Output of a DFT surrogate for materials that may not exist:

ML-r2SCAN+rVV10 predicts that CdSiAs2(101) covered by TiRe(111) (remark: this method failed a lab check) has a work of separation per unit area of 3.16 J/m2. ML-HSE06 hybrid DFT predicts that amorphous Si23Al9.9Y6.7O39.2N21.1 (remark: a learned potential made the glass) has a predicted band gap (tail states included) of 4.49 eV. ML-r2SCAN meta-GGA predicts that Ag4SiS4 in I-4 has an ion-clamped dielectric constant (r²SCAN) of 6.74. ML-r2SCAN+rVV10 with HSE06 band edges gives the ZrC(100)–ML GaSe interface (remark: this method failed a lab check) a Φ_Bn of 0.51 eV. ML-r2SCAN meta-GGA predicts that the crystalline Zr3Al/amorphous Al2O3 interface, with 2 interfacial O atoms per nm² (remark: a learned potential made the glass; this method failed a lab check) has an effective work function of the metal on the dielectric of 3.65 eV. ML-r2SCAN meta-GGA predicts that TiSi2N4 in P-31m has a formation enthalpy of -1.31 eV per atom. ML-r2SCAN with HSE06 band edges gives a substitutional Sm impurity at the K site (Sm_{K}) in potassium beryllium phosphide (KBeP) in P6_3/mmc (under the most favorable growth conditions for the defect) (remark: further charges may be stable) a formation energy ΔE_f with the Fermi level at the center of the bandgap of 1.73 eV. ML-r2SCAN meta-GGA predicts that InGa2O4F in P32 (at 300 K) has a k_L (no isotope scattering) of 3.8 W/(m·K). ML-r2SCAN meta-GGA predicts that the Ag3Sb/CdSe(10-10) contact has an interfacial energy γ of 0.42 J/m2. ML-r2SCAN+rVV10 predicts that CuSc2Te2F4(10-11) in R-3m has a surface formation energy of 0.46 J/m2. ML-r2SCAN meta-GGA gives Mg2Sn2GeSb3As2 in P-1 a K_0 of 42.6 GPa. ML-r2SCAN on a learned potential's paths gives C diffusion via vacancies in C13H16Ru in P-1 (path: the easiest) a migration barrier E_m of 1.07 eV. ML-HSE06 hybrid DFT predicts that InGa2Ge9N9 in R-3 has a predicted energy gap of 1.20 eV. ML-r2SCAN+rVV10 gives amorphous Al65Si21Hf14 oxynitride with 19% N (remark: a learned potential made the glass) a Young's modulus E of 154 GPa. ML-r2SCAN with HSE06's shift predicts that amorphous InTeS (atomic ratio In:Te:S = 15:42:43) (remark: a learned potential made the glass; this method failed a lab check) has a predicted optical gap E_opt from Tauc extrapolation of 0.70 eV. ML-r2SCAN+U+rVV10 predicts that strontium ruthenium oxide (Sr3RuO8) in C2/m has a conduction-band effective mass of 3.3 m₀.